Surrogate-model predictions

1. Pnma IrGe(001) on Pnma IrSi(011): ML-estimated r2SCAN+rVV10 ideal work of separation 3.76 J/m²
2. fcc Cu(111) on top of P-Ti3AlC(110): ML-estimated r2SCAN+rVV10 ideal work of separation 3.92 J/m²
3. Pm-3m MgPd(111) on Fm-3m Au(111): ML-estimated r2SCAN+rVV10 ideal work of separation 2.58 J/m²
4. monoclinic TaSe3(001) on top of L12-ordered CuAu3(110): ML-estimated r2SCAN+rVV10 ideal work of separation 1.2 J/m²
5. tetragonal MoSi2(001) on top of rhombohedral NaRhO2(10-14): ML-estimated r2SCAN+rVV10 (remark: this method failed a lab check: work of separation) ideal work of separation 3.6 J/m²
6. Pb(001)/YB2(10−11) interface: ML-estimated r2SCAN+rVV10 (remark: this method has passed no lab check, and failed one on pairs that react) ideal work of separation 1.43 J/m²
7. MgCu2-type YPt2(100) on top of hexagonal Ta3AlC2(0001): ML-estimated r2SCAN+rVV10 ideal work of separation 4.22 J/m²
8. Os(0001) on VN(110) (rock salt structure): ML-estimated r2SCAN+rVV10 (remark: this method has passed no lab check, and failed one on pairs that react) ideal work of separation 3.94 J/m²